# A fitted model's guesses for possibly hypothetical materials

Calculations on RaCaP2O7 (P21) with ML-r2SCAN meta-GGA yield a valence-band hole effective mass of 10 m₀.
Calculations on the (100) surface of NiRhSi (P4/nmm) with ML-r2SCAN meta-GGA yield a work function Φ of 4.6 eV.
Calculations on a neutral Cu vacancy defect in In4Rh3Cu (Pm, no. 6) (Cu-rich) with ML-r2SCAN meta-GGA yield an energy of formation of 0.4 eV.
Calculations on La0.5Y0.5Al0.5Ga0.5O3/PbSn0.5Ti0.5O3 on SrTiO3(001) with an ML model of a dielectric-dependent hybrid+SOC (remark: this method failed a lab check) yield a valence-band offset (La0.5Y0.5Al0.5Ga0.5O3 minus PbSn0.5Ti0.5O3) of -1.1 eV.
Calculations on Sr2SnGe5S11 (I4/m) with ML-r2SCAN+rVV10 yield an isotopically pure average lattice thermal conductivity at 300 K (r2SCAN, BTE) of 0.5 W/m-K.
Calculations on a-Sc–Si–Al–O (17.1 at.% Sc, 14.1 at.% Si, 5.9 at.% Al and 62.8 at.% O) with ML-HSE06 hybrid DFT (remark: a learned potential made the glass) yield an estimated bandgap with tail states of 5.5 eV.
With ML-r2SCAN+rVV10, we obtain for amorphous Zn-Se-In-S (27 at.% Se, 25 at.% In and 15 at.% S, balance Zn) (remark: a learned potential made the glass) a gravimetric density of 5.3 g/cm3.
With ML-r2SCAN+rVV10, we obtain for a neutral Se vacancy defect in MgZn2Se3 (Cc, no. 9) (Se-rich) an energy of formation of 4.0 eV.
Calculations on LaYIrS (0001) (P3m1, no. 156) with ML-r2SCAN+rVV10 yield a surface energy per unit area of 1.2 J m-2.
Calculations on La2SiO4Se (Pbcm) with ML-r2SCAN+rVV10 yield a valence-band hole effective mass of 1.1 m₀.
With ML-r2SCAN+rVV10, we obtain for niobium(II) iodide (R-3m, no. 166) a bulk elastic modulus of 26 GPa.
With ML-r2SCAN meta-GGA, we obtain for amorphous boron magnesium germanium oxide (B0.63Mg0.19Ge0.18O1.495) (remark: a learned potential made the glass) a dielectric constant κ (static) of 5.3.
With ML-r2SCAN meta-GGA, we obtain for BeSiAs2 (P-42c) a total (electronic + ionic) dielectric constant of 11.
Calculations on the ZnO(10-10)/ScAs interface with ML-r2SCAN with HSE06 band edges (remark: this method failed a lab check) yield an n-type Schottky barrier of -0.2 eV.
Calculations on Ti2Co2IrPtSn2 (P-4m2) with ML-r2SCAN meta-GGA yield an estimated bandgap of 0.0 eV.
Calculations on CoCuSb2 (01-12) (P-3m1, no. 164) with ML-r2SCAN meta-GGA yield an E_ads(H) from r2SCAN of -0.2 eV.
Calculations on antisite Sn on the Nb sublattice in NbBe8Sn7As16 (I-4, no. 82) (in the growth that favours it most) with ML-r2SCAN with HSE06 band edges (remark: further charges may be stable) yield a defect formation energy E^f for a mid-gap Fermi level of 0.4 eV.
Calculations on Mg24CrV5O30 (P1) (at 300 K) with ML-r2SCAN+U yield an isotopically pure lattice thermal conductivity of 20 W/m-K.
With ML-HSE06 hybrid DFT, we obtain for Cl substituting for O in yttrium sesquioxide (Ia-3, no. 206) (remark: further charges may be stable) a transition level ε(1-/0) measured from the VBM of 5.4 eV.
With ML-r2SCAN+rVV10 with HSE06 band edges, we obtain for P63/mmc Lu(10-10) on C2/c Lu2SiO5(10-1) (remark: this method failed a lab check) an n-type Schottky barrier of 1.4 eV.
With ML-r2SCAN meta-GGA, we obtain for natisite-type lithium titanosilicate (101) an ionization energy of 6.2 eV.
With ML-r2SCAN meta-GGA, we obtain for V4NRh (Cmmm, no. 65) an intraband plasma frequency of 3.9 eV.
Calculations on β-Al0.5In0.5GaO3/β-Al0.75Ga1.25O3 on β-Al0.25Ga1.75O3(010) with an ML model of a dielectric-dependent hybrid+SOC (remark: this method failed a lab check) yield a conduction-band offset (β-Al0.75Ga1.25O3 minus β-Al0.5In0.5GaO3) of 0.9 eV.
Calculations on orthorhombic W2C(010) deposited on hexagonal AcCl3(11-20) with ML-r2SCAN+rVV10 with HSE06 band edges (remark: this method failed a lab check) yield an n-type Schottky barrier of 1.8 eV.
With ML-r2SCAN meta-GGA, we obtain for amorphous Si89Y8Sc3 oxynitride with 12% N (remark: a learned potential made the glass) a ΔE_form of -2.7 eV per atom.
With ML-r2SCAN+rVV10, we obtain for bilayer Zn(OH)2 (remark: this method failed a lab check) a W_sep of 0.53 J m-2.
Calculations on Nb2PdIn (Pmma, no. 51) with ML-r2SCAN meta-GGA yield a modulus of elasticity in shear of 47 GPa.
With ML-HSE06+D3, we obtain for La2TeI2O (Fddd, no. 70) an estimated bandgap of 2.4 eV.
With ML-HSE06 hybrid DFT, we obtain for Al7Ge13Si4Te8 (P3m1, no. 156) an estimated bandgap of 0.1 eV.
With ML-r2SCAN meta-GGA, we obtain for a single arsenic impurity atom in germanium (P63/mmc, no. 194) a heat of solution ΔH_sol from the pure element of 0.2 eV.
With ML-r2SCAN+rVV10, we obtain for amorphous titanium strontium oxide (Ti0.61Sr0.39O1.61) (remark: a learned potential made the glass) a gravimetric density of 4.1 g/cm3.
Calculations on Fe2Ag4SnSi (P4/nbm, no. 125) with ML-r2SCAN meta-GGA yield a modulus of elasticity in shear of 32 GPa.